Estimated by a model fitted to DFT

ML-predicted HSE06 run on HfO2 (hafnia) in Pca21, defect pair of a substitutional Zr impurity at the Hf site and a substitutional In impurity at the Hf site finished: binding energy of the complex for (In_{Hf}-Zr_{Hf})[1+] formed from In_{Hf}[1+] + Zr_{Hf}[0] (isolated defects minus complex) = 0 eV